Provenance: each value below was estimated by a machine-learned model emulating the named method, and none was calculated or measured. Some random noise has been added.

With the estimated HSE06 functional, the neutral-interstitial binding energy for an extra S atom between lattice sites added to the MgV complex in silicon works out to about 4.4 eV.
Modelling a vacancy decorated with one Sb and three Sn on adjacent substitutional sites in silicon (remark: all defects neutral) with estimated HSE06, one finds that the total vacancy-dopant binding energy is about 3.7 eV.
For one Cu atom in an interstitial position attached to a monovacancy with three B substituted in its first shell in silicon (remark: all defects neutral), the interstitial-to-cluster binding energy at the estimated HSE06 level of theory is 2.78 eV.
For a system consisting of B at an interstitial site held at the vacancy-centred Bi2V cluster in silicon, the estimated HSE06 interstitial trapping energy (energy before capture minus energy after, neutral charge states throughout) is about 5.06 eV.
Modelling one Au atom in an interstitial position and one Br atom in place of a host Si atom on neighbouring sites in SiGe, ordered as zinc blende (the real alloy is random) with estimated HSE06, one finds that the binding energy (energy released when two neutral defects form a neutral pair) is about 2.3 eV.
Evaluating the binding energy (drop in energy from two distant neutral defects to one neutral pair) for C occupying one Si site immediately neighbouring substitutional Mg on the Si site in SiGe with estimated HSE06 gives -0.1 eV.
